A fitted model's guesses for materials that may not exist:

We ran ML-r2SCAN meta-GGA on Ba3LaIn7NiAu7 (F-43m) and found that its reflectance at 550 nm is 59.7 %. When MgSc2 (P-1, no. 2) is calculated with ML-r2SCAN meta-GGA, the reflectance at 550 nm is 59.1 %. We ran ML-r2SCAN meta-GGA on ScGa2Ir3 (P4/mmm) and found that its reflectance at 550 nm is 47.6 %. We ran ML-r2SCAN meta-GGA on La2Pd5Pt5 (Pmmm, no. 47) and found that its reflectance at 550 nm is 61.4 %. When BaAuGe (P63/mmc) is calculated with ML-r2SCAN meta-GGA, the reflectance at 550 nm is 55.3 %. When B4Ir3La2Mn (P-4m2, no. 115) is calculated with ML-r2SCAN meta-GGA, the reflectance at 550 nm is 46.1 %. When Sr2Sn3Ge2 (P21/m) is calculated with ML-r2SCAN meta-GGA, the reflectance at 550 nm is 52.1 %. We ran ML-r2SCAN meta-GGA on SrMg2Pd (Cmcm) and found that its reflectance at 550 nm is 66.4 %. We ran ML-r2SCAN meta-GGA on IrSiY (P-62m, no. 189) and found that its reflectance at 550 nm is 42.9 %. When Al5GaPt6 (Immm, no. 71) is calculated with ML-r2SCAN meta-GGA, the reflectance at 550 nm is 47.1 %. When Al7Ba3Ga4 (C2/m, no. 12) is calculated with ML-r2SCAN meta-GGA, the reflectance at 550 nm is 61.3 %. When CrCuRh2 (I4/mmm, no. 139) is calculated with ML-r2SCAN meta-GGA, the reflectance at 550 nm is 66.1 %. When AlW4S8 (F-43m) is calculated with ML-r2SCAN meta-GGA, the reflectance at 550 nm is 34.8 %. When Al2BiRh7 (R-3m, no. 166) is calculated with ML-r2SCAN meta-GGA, the reflectance at 550 nm is 64.7 %. When ordered CaIn1.5Al0.5 (P1, no. 1) is calculated with ML-r2SCAN meta-GGA, the reflectance at 550 nm is 63.2 %. We ran ML-r2SCAN meta-GGA on GaMg2NSn (P21/m, no. 11) and found that its reflectance at 550 nm is 48.0 %. We ran ML-r2SCAN meta-GGA on C4RhSc3 (Immm, no. 71) and found that its reflectance at 550 nm is 42.7 %. We ran ML-r²SCAN+rVV10 on GaSbSe (P3m1, no. 156) and found that its reflectance at 550 nm is 32.2 %. When Zr2GaN (R-3m) is calculated with ML-r2SCAN meta-GGA, the reflectance at 550 nm is 56.7 %. When Al3CrIr3Mo (P-1, no. 2) is calculated with ML-r2SCAN meta-GGA, the reflectance at 550 nm is 53.8 %. We ran ML-r2SCAN meta-GGA on La2Pt4AgSi3 (P-4m2) and found that its reflectance at 550 nm is 44.6 %. We ran ML-r²SCAN+rVV10 on AsLa3Te2 (P-3m1, no. 164) and found that its reflectance at 550 nm is 23.4 %. When Cu7Zn2Al3 (P2/m) is calculated with ML-r2SCAN meta-GGA, the reflectance at 550 nm is 61.5 %. We ran ML-r²SCAN+rVV10 on La2GeBi (P4/m) and found that its reflectance at 550 nm is 41.7 %.